# Properties predicted by machine learning for known or invented materials (not first-principles results)

Formula & Method & Remark & W$_{sep}$ (unrelaxed) [J m-2] \\
\hline
Nb$_{3}$Co/a-SiO$_{2}$ stack & ML-r2SCAN meta-GGA & a learned potential made the glass & 2.06 \\
Zr/a-ZrO$_{2}$ stack, with 4.5 O/nm² at the interface & ML-r2SCAN meta-GGA & a learned potential made the glass & 3.92 \\
MgTa on amorphous HfO2 & ML-r2SCAN meta-GGA & a learned potential made the glass & 1.98 \\
crystalline WZrN$_{2}$/a-ZrO$_{2}$ stack & ML-r2SCAN meta-GGA & a learned potential made the glass & 1.66 \\
Al$_{3}$Cr/a-SiO$_{2}$ stack & ML-r2SCAN meta-GGA & a learned potential made the glass & 0.61 \\
largely disordered Si$_{3}$Lu/a-HfO$_{2}$ stack & ML-r2SCAN meta-GGA & a learned potential made the glass & 2.58 \\
crystalline Mo$_{3}$Ti/a-HfO$_{2}$ stack, with 4.5 O/nm² at the interface & ML-r2SCAN meta-GGA & a learned potential made the glass & 3.05 \\
Ca$_{3}$Tl/a-HfO$_{2}$ stack & ML-r2SCAN meta-GGA & a learned potential made the glass & 2.78 \\
crystalline Hf$_{3}$Si/a-Al$_{2}$O$_{3}$ stack, with 4.5 O/nm² at the interface & ML-r2SCAN meta-GGA & a learned potential made the glass & 2.94 \\
crystalline ScTa on amorphous ZrO2 with 7 O/nm² between them & ML-r2SCAN meta-GGA & a learned potential made the glass & 3.79 \\
PdSr/a-Al$_{2}$O$_{3}$ stack & ML-r2SCAN meta-GGA & a learned potential made the glass & 1.84 \\
Ir$_{3}$Ag/a-HfSiO$_{4}$ stack & ML-r2SCAN meta-GGA & a learned potential made the glass & 0.69 \\
Sr3Pt on amorphous HfSiO4 with 2 O/nm² between them & ML-r2SCAN meta-GGA & a learned potential made the glass & 2.20 \\
NbZr/a-ZrO$_{2}$ stack, with 7 O/nm² at the interface & ML-r2SCAN meta-GGA & a learned potential made the glass & 3.24 \\
PtZr/a-HfO$_{2}$ stack & ML-r2SCAN meta-GGA & a learned potential made the glass & 3.24 \\
AgNb on amorphous HfO2 & ML-r2SCAN meta-GGA & a learned potential made the glass & 0.83 \\
Ba$_{3}$Pt/a-HfSiO$_{4}$ stack & ML-r2SCAN meta-GGA & a learned potential made the glass & 2.17 \\
ScBa on amorphous ZrO2 & ML-r2SCAN meta-GGA & a learned potential made the glass & 3.31 \\
crystalline MoTa/a-HfO$_{2}$ stack & ML-r2SCAN meta-GGA & a learned potential made the glass & 2.89 \\
Tl$_{3}$Hf/a-SiO$_{2}$ stack & ML-r2SCAN meta-GGA & a learned potential made the glass & 0.17 \\
crystalline Ti$_{3}$Ir/a-HfSiO$_{4}$ stack, with 2 O/nm² at the interface & ML-r2SCAN meta-GGA & a learned potential made the glass & 3.08 \\
Sn3Ni on amorphous HfO2 & ML-r2SCAN meta-GGA & a learned potential made the glass & 0.39 \\
Au$_{3}$Al/a-Al$_{2}$O$_{3}$ stack & ML-r2SCAN meta-GGA & a learned potential made the glass & 1.22 \\
crystalline ZnScN$_{2}$/a-ZrO$_{2}$ stack, with 2 O/nm² at the interface & ML-r2SCAN meta-GGA & a learned potential made the glass & 3.88 \\